# Values estimated by a neural network for materials that may not exist (not simulated directly)

Formula  Symmetry  System  Theory  Remark  ε(0/−) − E$_v$ [eV]
magnesium orthogermanate  Cmc2$_1$  $\mathrm{O_{i}}$  ML-HSE06  further charges may be stable  3.30
Zn$_2$MgO$_3$  Imm2  $\mathrm{Li_{Mg}}$  ML-r2SCAN with HSE06 band edges  further charges may be stable  0.87
UCu$_2$Rb$_2$S$_4$  C2/m  $\mathrm{Cl_{S}}$  ML-r2SCAN with HSE06 band edges  further charges may be stable  1.91
SiS2  P21/c  N on S's site  ML-r2SCAN with HSE06 band edges  further charges may be stable  1.30
TlSbS$_2$O$_8$  P-3  $\mathrm{Mn_{Sb}}$  ML-r2SCAN with HSE06 band edges  further charges may be stable  2.07
TiHf$_3$O$_8$  P-1  $\mathrm{Al_{Ti}}$  ML-r2SCAN with HSE06 band edges  further charges may be stable  1.08
PtLi$_2$S$_2$  Immm  $\mathrm{Li_{Pt}}$  ML-r2SCAN with HSE06 band edges  further charges may be stable  0.44
Na$_{12}$Cs$_2$S$_7$  P-3  $\mathrm{V_{Cs}}$  ML-HSE06  further charges may be stable  0.63
Rh$_2$ZnSe$_4$  Fd-3m  vanadium atom occupying a Rh lattice site  ML-r2SCAN with HSE06 band edges  further charges may be stable  1.05
zinc sulfide  P6$_3$mc  $\mathrm{Li_{Zn}}$  ML-HSE06  further charges may be stable  0.20
MgSrCH$_3$  P6$_3$/mmc  $\mathrm{V_{Mg}}$  ML-r2SCAN with HSE06 band edges  further charges may be stable  0.98
Ba2NbN3  C2/c  interstitial N  ML-r2SCAN with HSE06 band edges  further charges may be stable  1.91
zinc thiogallate  I-4  $\mathrm{Li_{Zn}}$  ML-r2SCAN with HSE06 band edges  further charges may be stable  0.58
HfSr$_3$F$_{10}$  Cmcm  $\mathrm{As_{F}}$  ML-r2SCAN with HSE06 band edges  further charges may be stable  5.22
TiGe$_4$Te$_5$  Cm  $\mathrm{Te_{Ti}}$  ML-HSE06  further charges may be stable  0.28
MgNaSb  P4/nmm  vanadium atom occupying a Mg lattice site  ML-r2SCAN with HSE06 band edges  further charges may be stable  1.32
Ag$_2$P$_3$  C2/m  $\mathrm{Ge_{P}}$  ML-r2SCAN with HSE06 band edges  further charges may be stable  0.03
germanium diselenide  I-42d  $\mathrm{Al_{Ge}}$  ML-HSE06  further charges may be stable  0.34
PbB$_2$Se$_4$  P2$_1$/c  $\mathrm{Se_{Pb}}$  ML-HSE06  further charges may be stable  1.12
kesterite ZnCu$_2$GeTe$_4$  -  $\mathrm{Al_{Ge}}$  ML-HSE06  further charges may be stable  0.03
boron disulfide  P2$_1$/c  $\mathrm{N_{S}}$  ML-HSE06  further charges may be stable  1.12
Mg2Al2Se5  P-3m1  Li on Mg's site  ML-DD-RSH-CAM  further charges may be stable  0.61
LaHP$_2$O$_7$·3H$_2$O  Aea2  $\mathrm{V_{O}}$  ML-DD-RSH-CAM  further charges may be stable  8.27
NaInAs  C2/m  Fe on As's site  ML-r2SCAN+rVV10 with HSE06 band edges  further charges may be stable  0.39
Ag$_2$MgGeTe$_3$Se$_4$  P3  $\mathrm{N_{Te}}$  ML-HSE06  further charges may be stable  0.06
GaInAg$_2$Se$_4$  I-4  $\mathrm{N_{Se}}$  ML-r2SCAN+rVV10 with HSE06 band edges  further charges may be stable  0.18
BeZnTe$_2$  Pna2$_1$  $\mathrm{Te_{Zn}}$  ML-r2SCAN+rVV10 with HSE06 band edges  further charges may be stable  1.50
Cs$_2$K$_3$Zn$_2$Sn$_2$H$_4$Rh  P3  $\mathrm{Nb_{Sn}}$  ML-HSE06  further charges may be stable  1.28
wurtzite-stannite MgCu$_2$SiS$_4$  -  $\mathrm{Al_{Si}}$  ML-r2SCAN with HSE06 band edges  further charges may be stable  0.21
InCdAgSiP$_2$S$_2$  P-42$_1$m  $\mathrm{Fe_{Ag}}$  ML-DD-RSH-CAM  further charges may be stable  2.74
Mg2(BO3)F  Pnma  Si on B's site  ML-r2SCAN with HSE06 band edges  further charges may be stable  4.11
Be2Ge2Sb3P  C2  P vacancy  ML-DD-RSH-CAM  further charges may be stable  0.33